Estimated by a model fitted to DFT

compound  method  separation work [J/m^2]
cubic AuZn(111)/cubic HoTl(100)  ML-predicted r2SCAN+rVV10  3.11